# Machine-learning estimates for known or invented materials (not simulated directly)

At the ML-r2SCAN level, Hf6O9(BO3)N (P-6) shows an electronic permittivity of 4.82.
At the ML-r2SCAN level, DyBi2O4Cl(101) (P4/mmm) (remark: 4f levels left out) shows an ionization energy of 5.86 eV.
At the ML-r2SCAN level, a film of PtSi on GaN(000-1) shows an interface energy of 1.09 J/m².
According to ML-r2SCAN+D3, amorphous Ge33Sb6Te37S24 (remark: a learned potential made the glass) has a formation energy of -0.06 eV/atom.